Approximate values from a learned model:

Crystal; Symmetry; Case; Functional; Remark; Result
Ba3 Ga3 Pd14 Sc9 Zr3; P2_1/c; -; ML-r2SCAN meta-GGA; -; estimated energy gap 0.00 eV
TiP on Ge(111); -; -; ML-r²SCAN with HSE06 band edges; this method failed a lab check; φBn 0.52 eV
monoclinic Al2O3(100) with a tetragonal In(110) overlayer; -; -; ML-r²SCAN+rVV10 with HSE06 band edges; this method failed a lab check; φBn 2.42 eV
TiO2–Ta2O5–La2O3 glass (79.5 mol% TiO2, 13.9 mol% Ta2O5, 6.6 mol% La2O3); -; -; ML-r²SCAN+rVV10; a learned potential made the glass; E 109 GPa
(001)-oriented Li2 N8 Nb5 surface; P2/m; -; ML-RPBE; -; DFT-RPBE adsorption energy E_ads of H -0.47 eV
Ge1 O6 Se2; Pa-3; V_{O} center, under the most favorable growth conditions for the defect; ML-r²SCAN with HSE06 band edges; further charges may be stable; formation energy ΔEf with the Fermi level at the center of the bandgap 1.71 eV
Ba1 Mg2 O7 Zr2; I4/mmm; 300 K; ML-r2SCAN meta-GGA; -; lattice thermal conductivity κl in the absence of isotopic disorder 4.0 W/m·K
C10 La12 S3; C2/m; -; ML-HSE06 hybrid DFT; -; estimated energy gap 0.00 eV